Estimates, from a fitted model

For each compound: ML-estimated thermal conductivity [W/mK]; ML-estimated melting temperature [K]; ML-estimated energy of formation [eV per atom]
CsRb2YW2O9 | 1.2 1464 -2.63
HgGa2GeSe6 | 0.79 1055 -0.55
TlS2P | 1.1 693 -0.33
Lu0.85Gd0.15PO4 | 6.2 1893 -3.39
Pca21 PtCoSe | 3.6 1239 -0.29
CsNa2ZrI3Cl4 | 0.44 790 -1.82
Ba0.15Sr0.85F2 | 3.7 1587 -4.22
CsCl3 | 0.55 448 -1.22
Y3P4Ni3 | 13 1813 -1.29
CrPS2 | 5.2 1210 -0.65
Rb4Sn5S12 | 1.2 992 -0.87
CuPtS2 | 6.8 1181 -0.35
Ba1.4La0.001F1.6 | 17 1288 -3.22
Ia-3 Ho1.99Cd0.01O3 | 9 2673 -3.91
NaTbF4 | 4.1 1229 -3.99
Fd-3m Tb3Br0.1855N3.5245O0.22 | 3.0 2183 -1.81
Ca2Ag3Br7 | 0.45 767 -1.43
Dy2Si2Os7 | 10 2441 -0.37
Hf0.18Zr2.82Ge | 10 2052 -0.64
GdSbSe2O | 1.5 1327 -1.70
Er2Yb2Dy2Si6O21 | 3.9 2169 -3.54
CeSiAl3 | 13 1473 -0.49
praseodymium niobate | 2.8 1984 -3.39
P4/nmm CsSiSnO | 3.1 954 -1.05